Q: What does ML-r²SCAN, from the Fermi surface give for tetragonal Sc₂TeAu (P4/mmm)?
A: The mean plasma frequency is 4.0 eV.

Task: estimate the ML-DFT (r2SCAN) result for EuCu2 (P6/mmm).
Answer: plasma frequency 4.5 eV

Task: estimate the ML-DFT (r2SCAN) result for tetragonal SrSm₂FeSe₅ (I4/mcm).
Answer: plasma frequency 0.9 eV

Task: estimate the ML-r²SCAN+rVV10 result for Nd$_{4}$PbTe$_{3}$ (I4/mmm, No. 139).
Answer: plasma frequency 3.9 eV

Q: What does ML-DFT (r2SCAN) give for Zn$_{3}$Al$_{3}$Sc$_{2}$Y$_{4}$ (P4/mmm, No. 123)?
A: The plasma frequency is 2.8 eV.

Q: What does ML-DFT (r2SCAN) give for PdPtLaCa (Amm2, No. 38)?
A: The plasma frequency is 4.2 eV.

Task: estimate the ML-DFT (r2SCAN) result for Ag$_{2}$Rh$_{2}$Pd (Ibam, No. 72).
Answer: plasma frequency 4.3 eV

Q: What does ML-DFT (r2SCAN) give for AgRhSc$_{4}$ (Pm$\bar{3}$m, No. 221)?
A: The plasma frequency is 2.5 eV.

Q: What does ML-DFT (r2SCAN) give for Cr$_{8}$NbHf$_{3}$ (R3m, No. 160)?
A: The plasma frequency is 3.4 eV.

Task: estimate the ML-DFT (r2SCAN) result for Ga$_{2}$ZnCo$_{2}$ (P4/mbm, No. 127).
Answer: plasma frequency 2.6 eV

Task: estimate the ML-DFT (r2SCAN) result for Ta$_{5}$B$_{6}$ (Cmmm, No. 65).
Answer: plasma frequency 5.4 eV

Q: What does ML-DFT (r2SCAN) give for Pb$_{5}$PdLa$_{3}$ (P$\bar{6}$2m, No. 189)?
A: The plasma frequency is 3.0 eV.

Q: What does ML-DFT (r2SCAN) give for AlY$_{8}$Se$_{4}$S$_{3}$ (P3m1, No. 156)?
A: The plasma frequency is 2.9 eV.

Task: estimate the ML-DFT (r2SCAN) result for Ti3Ta2Co (P4/mmm).
Answer: plasma frequency 4.3 eV

Task: estimate the ML-r²SCAN, from the Fermi surface result for CrSbTe4 (C2/m).
Answer: mean plasma frequency 2.9 eV

Q: What does ML-DFT (r2SCAN) give for ZnNb$_{2}$Cu (I$\bar{4}$m2, No. 119)?
A: The plasma frequency is 5.2 eV.

Task: estimate the ML-DFT (r2SCAN) result for Bi$_{28}$Ni$_{8}$Cu$_{5}$Ca$_{7}$ (Pmm2, No. 25).
Answer: plasma frequency 3.3 eV

Task: estimate the ML-DFT (r2SCAN) result for Pt$_{2}$Pd$_{3}$La (P6/mmm, No. 191).
Answer: plasma frequency 4.5 eV

Q: What does ML-r²SCAN+rVV10 give for In$_{19}$Se$_{18}$ (P$\bar{6}$m2, No. 187)?
A: The plasma frequency is 1.5 eV.

Q: What does ML-DFT (r2SCAN) give for Sn$_{3}$IrZr$_{5}$ (P4/mmm, No. 123)?
A: The plasma frequency is 2.8 eV.

Task: estimate the ML-DFT (r2SCAN) result for ordered Ba$_{0.5}$Sr$_{0.5}$Ag (Pmn2$_{1}$, No. 31).
Answer: plasma frequency 2.8 eV

Q: What does ML-DFT (r2SCAN) give for In$_{3}$PdBa$_{4}$ (Pmm2, No. 25)?
A: The plasma frequency is 2.3 eV.

Q: What does ML-DFT (r2SCAN) give for Ru$_{5}$Sr$_{6}$Sb (Immm, No. 71)?
A: The plasma frequency is 2.8 eV.

Task: estimate the ML-DFT (r2SCAN) result for MoPtZn3 (Pm-3m).
Answer: plasma frequency 4.0 eV

Q: What does ML-DFT (r2SCAN) give for Ag$_{4}$Ca$_{3}$Si$_{3}$ (Cmc2$_{1}$, No. 36)?
A: The plasma frequency is 3.1 eV.

Task: estimate the ML-DFT (r2SCAN) result for PdRhV (I4mm, No. 107).
Answer: plasma frequency 4.2 eV

Task: estimate the ML-DFT (r2SCAN) result for La2Sn7In12 (P63/m).
Answer: plasma frequency 3.8 eV

Q: What does ML-DFT (r2SCAN) give for AuMg$_{2}$Y (Immm, No. 71)?
A: The plasma frequency is 4.4 eV.

Q: What does ML-DFT (r2SCAN) give for Ca$_{4}$BiSbGa$_{2}$ (P$\bar{6}$m2, No. 187)?
A: The plasma frequency is 1.5 eV.

Q: What does ML-DFT (r2SCAN) give for ReW$_{5}$KAsTe$_{7}$ (Pm, No. 6)?
A: The plasma frequency is 1.2 eV.

Q: What does ML-DFT (r2SCAN) give for Y$_{2}$Hf$_{4}$Si$_{7}$Ni$_{12}$Te$_{2}$ (I4mm, No. 107)?
A: The plasma frequency is 2.5 eV.

Task: estimate the ML-DFT (r2SCAN) result for Ni3CuAl2 (R32).
Answer: plasma frequency 4.8 eV